Within ML-r²SCAN+rVV10 with HSE06 band edges, a substitutional La impurity at the Ba site in BaHgSe₂ in Pmc2₁ (in the growth that favours it most) (remark: further charges may be stable) is found to have a formation energy with Fermi level in mid gap of -0.3 eV. Within ML-r²SCAN+rVV10 with HSE06 band edges, Pm-3m TiRu(110) on F-43m ZnTe(100) (remark: this method failed a lab check) is found to have an electron barrier of 1.4 eV. LaScO₃ deposited on InGaSb₂ was studied in ML-r²SCAN with hybrid band edges (remark: a learned potential made the glass; this method failed a lab check), where its electron barrier equals 3.0 eV. Within ML-r²SCAN+rVV10, 1L-PtSe₂ in contact with HfSiS is found to have a unrelaxed work of separation of 0.3 J/m². Within ML-r2SCAN meta-GGA, Ba₃IrLaO₆ in R3̄c (remark: without LO-TO splitting) is found to have a highest zone-center phonon frequency of 533 cm-1. the Ni host with Zn solute at T = 500 K was studied in ML-r2SCAN meta-GGA, where its free energy of segregation to grain boundaries equals -0.2 eV. The (001) surface of Co₃N in Pnma was studied in ML-r2SCAN meta-GGA, where its work function equals 4.7 eV. A substitutional Zr impurity at the Zn site in ordered Hg₀.₇₅Zn₀.₂₅S in Pmn2₁ (in the growth that favours it most) was studied in ML-r²SCAN+rVV10 with HSE06 band edges (remark: further charges may be stable), where its formation energy with Fermi level in mid gap equals 0.2 eV. Within ML-r2SCAN meta-GGA, Hf₂NbPt in I4/mmm is found to have a shear modulus of 67 GPa. Within ML-r²SCAN+rVV10 with HSE06 band edges, P4/nmm SrHBr(001) on P4/nmm AgLaOS(001), fit 3 is found to have a valence offset (film less substrate) of -2.6 eV. Within ML-r2SCAN meta-GGA, Ta₄TiW₅ in P4/mmm is found to have an estimated band gap of 0.0 eV. Within ML-r2SCAN meta-GGA, Ba₂Cu₃Sr₂Zn in Pmm2 is found to have a formation energy of 0.0 eV/atom. A Si-on-N antisite defect in N₂OSi₂ in Cmc2₁ was studied in ML-r²SCAN with HSE06 band edges (remark: further charges may be stable), where its transition level above valence band (0/-1) equals 3.3 eV. Within ML-RPBE, the (101) surface of AgGa₄Ir₂ in Pnma is found to have an adsorption energy of CO by RPBE of -1.5 eV. Ge₈HfIr₂La₆ in Fmm2 was studied in ML-r2SCAN meta-GGA, where its formation energy equals -0.9 eV/atom. The (001) surface of CaMo₂O₇ in P2₁/c was studied in ML-r2SCAN meta-GGA, where its ionization energy equals 8.3 eV. CuTi₄Zn₅ in P4/mmm was studied in ML-r2SCAN meta-GGA, where its plasma frequency equals 3.8 eV. Within ML-HSE06 hybrid DFT, O vacancy in MgSeO4 in Cmcm (remark: further charges may be stable) is found to have a transition level above valence band (+1/0) of 1.1 eV. Within ML-r2SCAN meta-GGA, amorphous SiO2/HfO2 with an oxide layer of Nb (remark: a learned potential made the glass; this method failed a lab check; the HfO2 is largely crystalline) is found to have a threshold shift of -0.24 V. Within ML-r²SCAN+rVV10 with HSE06 band edges, PtGe₂(110) (Pnnm) on top of Ca₃WO₆(001) (P2₁/c) (remark: this method failed a lab check) is found to have an electron barrier of 0.9 eV. Within ML-r2SCAN meta-GGA, InSc in Cmcm (remark: without LO-TO splitting) is found to have a highest zone-center phonon frequency of 211 cm-1. HgRh₂S₄ in Fd3̄m was studied in ML-r²SCAN+rVV10, where its mean lattice thermal conductivity with one isotope of each element at 300 K by the Boltzmann equation in r2SCAN equals 6 W/(m K). amorphous Y64Ge22B14 oxide was studied in ML-r²SCAN with HSE06's shift (remark: a learned potential made the glass; this method failed a lab check), where its estimated Tauc gap equals 5.3 eV. V₂AlC(0001) (P6₃/mmc) on top of CdTe(110) (F4̄3m) was studied in ML-r²SCAN+rVV10 with HSE06 band edges (remark: this method failed a lab check), where its electron barrier equals -0.2 eV.